Surrogate-model predictions

| Formula | Symmetry | Case | Method | Remark | Result |
|---|---|---|---|---|---|
| 4H-carborundum | #186 | defect pair of a boron-on-silicon substitution and the fluorine interstitial | ML-predicted HSE06 | shallow levels aren't counted | transition level above valence band (0/-2) 2.16 eV |
| α-quartz silicon(IV) oxide | - | defect pair of a magnesium-on-silicon substitution and the silicon vacancy | ML-HSE06 | - | binding energy (positive if they attract) (Mg_Si(-2) + v_Si(0) → Mg_Si–v_Si(-2)) 2.12 eV |
| alpha-aluminum(III) oxide | - | defect pair of the aluminum vacancy and the chromium interstitial | surrogate HSE06 | - | binding energy (positive if they attract) (Fermi level at mid-gap) 3.65 eV |
| anatase titanium(IV) oxide | #141 | defect pair of a carbon-on-titanium substitution and a magnesium-on-titanium substitution | surrogate HSE06 | shallow levels aren't counted | transition level above valence band (+1/0) 0.86 eV |
| Si (elemental silicon) | - | defect pair of the iron interstitial and the nitrogen interstitial | estimated HSE06 | - | binding energy (positive if they attract) (Fe_i(+1) + N_i(0) → Fe_i–N_i(+1)) 1.27 eV |
| monoclinic hafnium(IV) oxide | #14 | defect pair of a boron-on-hafnium substitution and a boron-on-hafnium substitution | ML-predicted HSE06 | - | binding energy (positive if they attract) (B_Hf(-1) + B_Hf(-1) → B_Hf–B_Hf(-2)) 0.46 eV |
| rutile SnO2 | P42/mnm | S on O's site next to W on Sn's site | ML-HSE06 | - | binding energy (positive if they attract) (S_O(+4) + W_Sn(+2) → S_O–W_Sn(+6)) -1.92 eV |
| A-lanthanum sesquioxide | - | defect pair of a zirconium-on-lanthanum substitution and the fluorine interstitial | ML-estimated HSE06 | - | binding energy (positive if they attract) (Zr_La(-1) + F_i(-1) → Zr_La–F_i(-2)) 0.3 eV |
| beta-Ga2O3 | C2/m | Na on Ga's site next to Sr on Ga's site | ML-estimated HSE06 | shallow levels aren't counted | transition level above valence band (0/-1) 1.21 eV |
| Cu (copper) | - | vacancy-assisted diffusion of substitutional oxygen on copper sites | surrogate r2SCAN | - | migration barrier 0.78 eV |
| GaN (gallium mononitride) | - | defect pair of a hafnium-on-gallium substitution and a zinc-on-gallium substitution | ML-estimated HSE06 | - | binding energy (positive if they attract) (Fermi level at the valence band's top) 0.23 eV |
| zinc-blende SiGe | #216 | defect pair of an oxygen-on-germanium substitution and the sodium interstitial, alloy with ordered site occupancy | estimated HSE06 | - | binding energy (positive if they attract) (Fermi level at the valence band's top) 0.07 eV |
| AlN (aluminium nitride) | - | defect pair of a lithium-on-aluminum substitution and the aluminum vacancy | ML-estimated HSE06 | - | binding energy (positive if they attract) (Li_Al(-2) + v_Al(-3) → Li_Al–v_Al(-5)) -2.38 eV |
| bixbyite In2O3 | Ia-3 | Be on In's site next to Hf on In's site | estimated HSE06 | - | binding energy (positive if they attract) (Fermi level at the conduction band's bottom) 0.52 eV |
| GaAs (gallium monoarsenide) | - | silicon interstitial migration, doubly negative | estimated HSE06 | - | migration barrier 0.98 eV |
| HfZrO₄ (hafnium zirconate) | #7 | defect pair of a germanium-on-zirconium substitution and the manganese interstitial, alloy with ordered site occupancy | ML-predicted HSE06 | shallow levels aren't counted | transition level above valence band (-2/-3) 4.95 eV |